Machine-learning estimates, not calculations

o-HfO$_2$ in Pca2$_1$, Sr–Be complex (Sr$_{Hf}$–Be$_{Hf}$)
functional: estimated HSE06
binding energy (positive if they attract) (between neutral defects): 2.13 eV

zinc-blende SiGe in F$\bar{4}$3m, S–B complex (S$_{Ge}$–B$_{Si}$), ordered arrangement of the alloy atoms
functional: surrogate HSE06
remark: shallow levels aren't counted
transition level above valence band (+1/0): 0.92 eV